1. Mn$_2$Cu$_2$C (C2/m): ML-DFT (r2SCAN) ΔH$_f$ 0.04 eV atom⁻¹
2. MgHf$_{15}$Si$_{16}$ (Cm): ML-DFT (r2SCAN) (remark: without LO-TO splitting) maximum zone-center phonon frequency (no LO-TO splitting) 438 cm⁻¹
3. GeNb$_2$O$_7$ (Cm), for T = 300 K: ML-r2SCAN+rVV10 monoisotopic lattice thermal conductivity 5.5 W/m-K
4. cubic cobalt monosilicide (110)/monoclinic hafnium triselenide (001) interface: ML-r2SCAN+rVV10 (remark: this method failed a lab check) work of separation (WoS) 0.69 J/m2
5. Ni3Zr on amorphous HfO2: ML-DFT (r2SCAN) (remark: a learned potential made the glass) unrelaxed work of separation 2.84 J/m2
6. NiTiLa2O6 (P21/c), (111) surface: ML-r2SCAN+U VBM depth below vacuum 5.87 eV
7. Ba$_2$Cu$_2$NiF$_{12}$ (P$\bar{1}$): ML-hybrid DFT (HSE06) high-frequency relative permittivity 3.48
8. ordered Mg$_{0.375}$Hg$_{0.625}$Sn (P1), (001) surface plane: ML-r2SCAN+rVV10 γ$_{surf}$ 0.50 J/m2
9. amorphous Si56N44: ML-DFT (r2SCAN) (remark: a learned potential made the glass) formation energy -0.59 eV atom⁻¹
10. MgCdSe2 (P3m1): ML-r2SCAN+rVV10 κ$_L$ (avg., isotopically pure, 300 K, r2SCAN-BTE) 7.6 W/m-K
11. 1L-PtTe$_2$/niobium(110) interface: ML-r2SCAN+rVV10 unrelaxed work of separation W$_{sep}$ 2.02 J/m2
12. NiTi$_4$V$_7$O$_{28}$ (R3), (10$\bar{1}$0) surface plane: ML-DFT (r2SCAN) VBM depth below vacuum 8.30 eV